# Neural-network predictions (not calculations)

- Ga2TeS2 (space group I4_1md, #109), I at the Te position: ML-r2SCAN+rVV10 with HSE06 band edges (remark: further charges may be stable) E(0/-) - E_VBM 2.05 eV
- Sr3Cu2O6 (space group R-3c), Cu and Sr on each other's sites, charge: 0: ML-r2SCAN+U formation energy of a close antisite pair 3.22 eV